However they are worded, all statements below give machine-learned estimates of the named method's results, not calculations or measurements. Some random noise has been added.

Entry for the Pd interstitial at the amorphous Si0.9Ge0.1O2/Si(001) interface (remark: an idealized interface; a learned potential made the glass): ML-r2SCAN minimum segregation energy (interface minus semiconductor interior, at the most favourable site) = about -0.6 eV.
The table lists the ML-r2SCAN solute segregation energy (energy with the dopant at its preferred interface site less that with it in the semiconductor) for Sb on Ge(110) with B at a site normally held by Ge at the interface (remark: an idealized interface) as -0.05 eV.
Note on substitutional Au on the Y site as a nearest neighbour of Ba occupying one Y site in Y2O3 (Ia-3): binding energy (drop in energy from two distant neutral defects to one neutral pair) with ML-HSE06 is 0.53 eV.
What does ML-HSE06 give for the pair stabilization energy (energy saved by combining two neutral defects into a neutral complex) of Al substituting for Ga adjacent to the Nb_In substitutional defect in InGaAs2 (P-4m2)? 0.5 eV.
When an interstitial Cl atom at the plane of contact between Tl and Ge(001) (remark: an idealized interface) is treated with ML-r2SCAN, the energy of segregation (dopant at the optimal interface site minus dopant in the semiconductor) is about -3.17 eV.
Next is the Ir(001)/LiYF4(112) (scheelite structure) stack with 0.92 ML of S between the layers (remark: this method failed a lab check: a work of adhesion's change between two substrates), where ML-r2SCAN+rVV10 puts the work of separation at about 0.3 J/m2.
